Within ML-r²SCAN+rVV10, the SrF2 (111)/RuO2 (100) interface, lattice match 3 (remark: this method failed a lab check) is found to have a work of separation of 0.81 J/m².

the Pt2Si3 (10-10)/RbDyO2 (10-14) interface, lattice match 2 was studied in ML-r²SCAN+rVV10 (remark: this method failed a lab check), where its work of separation equals 1.27 J/m².

the VB (010)/DyH2 (111) interface was studied in ML-r²SCAN+rVV10 (remark: this method failed a lab check), where its work of separation equals 2.71 J/m².

Within ML-r²SCAN+rVV10, the zinc-blende BN (110)/Sr3SiO (100) interface (remark: this method failed a lab check) is found to have a work of separation of 0.71 J/m².